Formula & Symmetry & Method & Effective mass of electrons [m_e] \\
\hline
tetragonal AlOF & P41212, No. 92 & ML-DFT-r2SCAN & 0.49 \\
Pb15Ge16O45(PoO3) & P1 & ML-r2SCAN, without spin-orbit coupling, over all directions & 1.13 \\
SnFeO2I & C2/m & ML-r2SCAN+U & 7.5 \\
triclinic ZrLa2Rb2Se6 & P1, No. 1 & ML-r2SCAN+rVV10 & 1.31 \\
LaErS3 & P21/m & ML-r2SCAN, without spin-orbit coupling, over all directions & 0.49 \\
tetragonal Ir4Ta3LiSb4 & I-42m, No. 121 & ML-DFT-r2SCAN & 0.47 \\
EuCoTeO6 & P-31c & ML-r2SCAN+U & 22.2 \\
orthorhombic VHfCr2O6 & Fmm2, No. 42 & ML-r2SCAN+U & 3.2 \\
monoclinic BiLi2SbS4 & P2/m, No. 10 & ML-DFT-r2SCAN & 0.29 \\
monoclinic TiCrO2N & Cc, No. 9 & ML-DFT-r2SCAN & 1.94 \\
Cs2KAl3S6 & C2/c & ML-r2SCAN+rVV10 & 0.42 \\
rhombohedral Ca2BN2Br & R-3m, No. 166 & ML-DFT-r2SCAN & 0.46 \\